Surrogate-model predictions

diamond cubic Si [Fd-3m], substitutional bismuth on the silicon sublattice paired with interstitial sodium by ML-estimated HSE06 (remark: shallow levels aren't counted) -> +2/+1 level relative to the VBM 0.78 eV
beta-SiC, F_i defect adjacent to Ge at a site normally held by C by surrogate HSE06 (remark: shallow levels aren't counted) -> ε(+1/0) referenced to the valence band edge 0.82 eV